# Approximate values from a learned model (not simulated directly)

When Cu2IrZn4 (Cmmm) is calculated with ML-r2SCAN, the reflectance at 650 nm is 66.5 %.

We ran ML-r2SCAN on ScZn4Si3 (P4/mmm) and found that its reflectance at 650 nm is 59.3 %.